Source of all values: a machine-learned model estimating the named method's output, not calculations or measurements. Some random noise has been added.

Question: For a substitutional Ge atom at the amorphous Nb2O5/Si(001) interface (remark: an idealized interface; a learned potential made the glass), what is the segregation energy (minimum dopant energy over interface sites minus its energy within the semiconductor) in estimated r2SCAN? Answer: about -0.5 eV.
With estimated r2SCAN, the solute segregation energy (energy with the dopant at its preferred interface site less that with it in the semiconductor) for amorphous Mg0.8Al0.2O1.1 on Si(001) with the Zr interstitial at the interface (remark: an idealized interface; a learned potential made the glass) is -1.4 eV.
For the interfacial dopant segregation energy for the WGe2/Si(001) heterointerface hosting As at a site normally held by Si (remark: an idealized interface), the estimated r2SCAN value is about -0.8 eV.
Going by estimated HSE06, the pairing energy (isolated neutral defects minus neutral pair, positive if bound) for one Li atom in place of a host In atom as a nearest neighbour of the La-on-In substitution in bixbyite In2O3 should be about 0.8 eV.
For an interface between Ru and Si(111) containing the P-on-Si substitution (remark: an idealized interface), we find the estimated r2SCAN segregation energy (dopant energy at the best interface site minus that inside the semiconductor) to be about -1.05 eV.
We report the estimated r2SCAN interfacial dopant segregation energy for CaGe2 on Si(111) with substitutional Sn at the interface (remark: an idealized interface) as about -0.20 eV.
Estimated HSE06 defect-defect binding energy for Si substituting for O as a nearest neighbour of one Na atom in an interstitial position in Ga2O3 (C2/m) (remark: all defects neutral): 0.8 eV.
Density functional theory with estimated HSE06 puts the binding energy (separated minus paired, all defects neutral) for Si occupying one S site and the Fe adatom in adjacent positions in the monolayer MoS2 lattice at 2.4 eV.
When a complex of the Zr_Y substitutional defect and the Cu_i defect at nearest-neighbour separation in Y2O3 (remark: all defects neutral) is treated with estimated HSE06, the binding energy is 0.2 eV.
The entry for the nearest-neighbour configuration of the H_i defect and Te at a site normally held by As in InGaAs2 (P-4m2) records the estimated HSE06 binding energy (neutral pair relative to its separate neutral parts, positive if bound) as 0.7 eV.
Based on estimated r2SCAN, the interfacial segregation energy for the H interstitial in the interfacial region of Mo3Ga/Si(001) (remark: an idealized interface) is estimated at -1.0 eV.
We report the estimated r2SCAN interfacial work of separation (both surfaces relaxed, impurity retained by the one that binds it more strongly) for Cu(001) on ζ-Fe2N-type Mo2C(111) with S at 0.25 monolayer coverage trapped beneath the film (remark: not checked against measurements) as 1.8 J/m2.
Modelling the Ga(010)/4H-type SiC(11-20) stack with a sheet density of 7.5e14 F atoms per cm² between the layers (remark: not checked against measurements) with estimated r2SCAN, one finds that the work of separation after relaxation is 1.9 J/m².
According to estimated r2SCAN, the dopant segregation energy for a substitutional As atom placed at the Zn-on-Si(001) interface (remark: an idealized interface) equals about -1.02 eV.
[estimated r2SCAN] The bulk-to-interface segregation energy for a single Zn interstitial at the Ni3Ge/SiGe(001) interface (remark: an idealized interface) is about -2.59 eV.
We report the estimated HSE06 defect binding energy (pair and separate parts all uncharged, positive means bound) for the nearest-neighbour pair of one Al atom in place of a host Si atom and the Au interstitial in SiC (P63mc) as about 1.6 eV.
Evaluating the binding energy (drop in energy from two distant neutral defects to one neutral pair) for the S_i defect next to Zn at an interstitial site in cubic BN with estimated HSE06 gives 3.94 eV.
